Neural-network predictions for real and hypothetical materials (not first-principles results)

With ML-r²SCAN, we obtain for Co2K2Mg10O16W in P-1 an ε(0) of 12.1.
Calculations on Ag6AlGaS8Si in Cm with ML-HSEsol yield an ε(0) of 9.1.